Machine-learning estimates for real and hypothetical materials (not first-principles results):

With ML-DFT-r2SCAN, we obtain for V<sub>2</sub>Mn<sub>3</sub>ScO<sub>13</sub> in Pmm2 (T = 300 K) a median free path (heat carriers) of 33.7 nm. Calculations on GaNi<sub>2</sub>Ca<sub>2</sub> in Immm with ML-DFT-r2SCAN yield a permittivity at 633 nm (ε2) of 13.9.